Machine-learning estimates, not calculations

* polar orthorhombic HfO2, Ni_i defect directly beside one Cr atom in an interstitial position: ML-predicted HSE06 binding energy associated with Cr_i(-2) + Ni_i(-2) → Cr_i–Ni_i(-4) 0.29 eV